Surrogate-model predictions

According to ML-HSE06 hybrid DFT, the Mo_Zn–Se_S complex in zincblende ZnS (remark: shallow levels aren't counted) has a (0/-1) thermodynamic transition level above the valence band edge of 3.1 eV.
At the ML-estimated HSE06 hybrid DFT level, the N_Si–Pd_Si complex in diamond cubic Si shows a binding energy Eb for EF at the VBM (> 0 is attractive) of 1.09 eV.
At the surrogate HSE06 hybrid DFT level, the Sr_B–Cl_i complex in hexagonal BN (remark: shallow levels aren't counted) shows a (+2/+1) thermodynamic transition level below the conduction band edge of 5.18 eV.
According to ML-estimated HSE06 hybrid DFT, S on O's site next to Te on N's site in Si2N2O [Cmc21] has a binding energy Eb for (S_O-Te_N)[+2] from S_O[+1] + Te_N[+1] (> 0 is attractive) of 0.11 eV.
According to ML-estimated HSE06 hybrid DFT, the Fe_Al–Co_i complex in 2H-AlN (remark: shallow levels aren't counted) has a (+1/0) thermodynamic transition level below the conduction band edge of 3 eV.
According to surrogate HSE06 hybrid DFT, N on O's site next to Na on La's site in rhombohedral LaAlO3 [R-3c] (remark: shallow levels aren't counted) has a (+1/-2) thermodynamic transition level above the valence band edge of 1.78 eV.
At the estimated HSE06 hybrid DFT level, the Cl_C–F_Si complex in 4H-SiC [P63mc, No. 186] (remark: shallow levels aren't counted) shows a (0/-1) thermodynamic transition level above the valence band edge of 2.85 eV.
At the surrogate HSE06 hybrid DFT level, W on Ge's site next to interstitial N in rutile GeO2 [P42/mnm] (remark: shallow levels aren't counted) shows a (+2/+1) thermodynamic transition level above the valence band edge of 1.33 eV.